A fitted model's guesses for real and hypothetical materials (not calculations):

At the ML-r²SCAN level, Zr2ScCu (Pnma, no. 62) shows an interband contribution to ε_2 at 2 eV of 22.7.
At the ML-r²SCAN level, Zr3TiC2Sb2 (P3m1, no. 156) shows an interband contribution to ε_2 at 2 eV of 16.6.
According to ML-r²SCAN, Mn4CoIr (Cmmm, no. 65) has an interband contribution to ε_2 at 2 eV of 30.1.
At the ML-r²SCAN level, Y2Cu7Zn (P-4m2, no. 115) shows an interband contribution to ε_2 at 2 eV of 7.8.
At the ML-r²SCAN level, Gd3Ir (Pnma, no. 62) shows an interband contribution to ε_2 at 2 eV of 16.2.
According to ML-r²SCAN, Ca2GaSn2GeIr4 (P4/nmm) has an interband contribution to ε_2 at 2 eV of 16.5.
According to ML-r²SCAN, Sr2Ni2SbGe (P-6m2, no. 187) has an interband contribution to ε_2 at 2 eV of 8.9.
At the ML-r²SCAN level, MgSc3B (Pm-3m, no. 221) shows an interband contribution to ε_2 at 2 eV of 16.4.